# Approximate values from a learned model for possibly hypothetical materials

We ran ML-HSE06 + spin-orbit coupling on the interface of Zn0.625Mg0.375S0.9375Te0.0625 with Si0.75Ge0.25, coherently strained to (001)-oriented Si0.75Ge0.25 (remark: this method failed a lab check) and found that its hole barrier from Zn0.625Mg0.375S0.9375Te0.0625 into Si0.75Ge0.25 is -1.31 eV.
When terbium replacing titanium in HLi6S10Ti3Y (P-1, no. 2) is calculated with ML-HSE06 (remark: further charges may be stable; 4f levels left out), the acceptor ionization energy (0/-1) is 0.25 eV.
When Hf6Zr9Mn4Sn6 (I4/mmm, no. 139) is calculated with ML-PBEsol, the bulk resistivity at room temperature is 117 micro-ohm cm.
When Ga2O3(110) (Cmc2_1, no. 36) is calculated with ML-r2SCAN+U, the VBM depth below vacuum is 7.91 eV.
When λ-PrBO3 is calculated with ML-r2SCAN, the hole mass is 1.98 mₑ.
When Ca5Ir2Au (I4/mcm) is calculated with ML-r2SCAN, the estimated band gap is 0.00 eV.
When MnPdZn(130) (Cmcm, no. 63) is calculated with ML-RPBE, the ΔE_N (RPBE) is 0.32 eV.
We ran ML-r2SCAN on BaPd2AsP (I4/mmm, no. 139) and found that its ΔE_f is -0.87 eV atom⁻¹.
When the point defect Pm_Ca in Aurivillius-phase CaBi2Ta2O9 (Cmc2_1, no. 36) is calculated with ML-HSE06 (remark: further charges may be stable; 4f levels left out), the E(+1/0) - E_VBM is 4.12 eV.
When Ag3Li3Lu4O9 (R3m) is calculated with ML-HSE06, the static dielectric constant κ is 11.4.
When ordered Hf0.5Zr0.5GeO4(102) (I-4, no. 82) is calculated with ML-r2SCAN, the surface energy σ is 1.58 J/m^2.
We ran ML-PBEsol on Ag7Ho2Ir4B6 (P4/mbm, no. 127) and found that its ΔE_f is -0.34 eV atom⁻¹.
When the point defect V_Sc in NaBe2Ni7ScAl12O36 (P-6, no. 174) is calculated with ML-r2SCAN with HSE06 band edges (remark: further charges may be stable), the E(+1/0) - E_VBM is 0.57 eV.
When LiInSnP2S (Pca2_1, no. 29) is calculated with ML-r2SCAN and r2SCAN+rVV10, the static dielectric constant κ is 10.4.
We ran ML-r2SCAN with HSE06's shift on amorphous Hf78Ta22 oxide (remark: a learned potential made the glass; this method failed a lab check) and found that its estimated Tauc gap energy E_T is 4.99 eV.
When CdTiO3 (R3m, no. 160) is calculated with ML-r2SCAN, the κ_L (avg., isotopically pure, 300 K, r2SCAN-BTE) is 5.2 W/m·K.
When ordered SrAu2Ga1.5Al0.5(001) (P-4m2, no. 115) is calculated with ML-RPBE, the ΔE_O (RPBE) is -1.06 eV.
When TaVReS6 (P1, no. 1) is calculated with ML-r2SCAN+rVV10, the estimated band gap is 0.15 eV.
When the (10-1) surface of CaCr(CO3)2 (P-1) is calculated with ML-r2SCAN+U, the surface energy σ is 0.48 J/m^2.
When amorphous Ta75Mo21Ga4 is calculated with ML-r2SCAN (remark: a learned potential made the glass), the density is 14.80 g/cm³.
We ran ML-r2SCAN+rVV10 on bilayer TaFe2S3 (remark: this method failed a lab check) and found that its work of separation is 0.332 J/m^2.
We ran ML-r2SCAN on the Au3In/AlN(10-10) interface and found that its interfacial energy is 1.64 J/m^2.
We ran ML-r2SCAN on a learned potential's paths on oxygen vacancy diffusion in BaY2O4 (Pnma, no. 62) (ion charge: -2, path: the easiest) and found that its migration barrier E_m is 0.63 eV.
We ran ML-r2SCAN+rVV10 on Y3Sc3Ge3TeSeS (C2/m) and found that its estimated band gap is 0.00 eV.
When NaH(100) on top of CuGaS2(103), fit 2 is calculated with ML-r2SCAN+rVV10 (remark: this method failed a lab check), the work of separation is 0.64 J/m^2.
When RbAcSn2O8 (C2/m, no. 12) is calculated with ML-r2SCAN+U, the ΔE_f is -1.88 eV atom⁻¹.
When monolayer BiOI on Sn(100) is calculated with ML-r2SCAN+rVV10 with HSE06 band edges (remark: this method failed a lab check), the barrier height Φ_Bn is -0.34 eV.
When Rb2USiO6 (P4_2/m, no. 84) is calculated with ML-r2SCAN, the high-frequency dielectric constant ε_∞ is 3.08.
We ran ML-r2SCAN+rVV10 with HSE06 band edges on Bi(0001)/YAlO3(100) (orthorhombic perovskite type) and found that its barrier height Φ_Bn is 3.62 eV.
We ran ML-r2SCAN+rVV10 on LaMg7Si2Ge2Rh9 (I-4m2, no. 119) and found that its bulk modulus B_0 is 131 GPa.
We ran ML-r2SCAN on Sr2Zn7F18 (P-1, no. 2) and found that its ΔE_f is -2.95 eV atom⁻¹.
We ran an ML model of a dielectric-dependent hybrid + spin-orbit coupling on the interface of BaTi0.75Ge0.25O3 with BiGa0.5In0.5O3, coherently strained to (001)-oriented SrHf0.25Ti0.75O3 (remark: this method failed a lab check) and found that its hole barrier from BaTi0.75Ge0.25O3 into BiGa0.5In0.5O3 is -0.83 eV.